## SrSbO2Cl (Cmcm)
ML-r²SCAN results
r2SCAN electronic dielectric constant: 3.78

## MgSi₂Se₅ (Cmcm)
ML-HSE06 results
electronic dielectric constant: 5.06

## K₃TaO₄ (C2/c)
ML-HSE06 results
electronic dielectric constant: 2.52

## K₂Tl₃ReF₉ (P-1)
ML-r²SCAN and HSE06 results
electronic dielectric constant: 2.68

## Li₂ZnSc₂S₅ (I-42d)
ML-r²SCAN results
r2SCAN electronic dielectric constant: 5.83

## Mg₆Ta₂V₄O₂₁ (P-31m)
ML-r²SCAN results
electronic dielectric constant: 3.88

## RbNaMnBr₄ (Ima2)
ML-r²SCAN+rVV10 and PBEsol+U results
electronic dielectric constant: 3.05

## HgAl₂Te₄ (I-4)
ML-HSE06 results
electronic dielectric constant: 7.92